Estimated by a model fitted to DFT

We ran ML-predicted HSE06 on Cu at a site normally held by B in the first coordination shell of Si occupying one B site in h-BN and found that its binding energy associated with Cu_B(-1) + Si_B(+1) → Cu_B–Si_B(0) is 1.41 eV.

When the Be-on-Zr substitution with substitutional W on the Zr site as its nearest neighbour in monoclinic ZrO2 is calculated with ML-predicted HSE06, the binding energy (positive if they attract) (Be_Zr(-2) + W_Zr(+1) → Be_Zr–W_Zr(-1)) is 0.72 eV.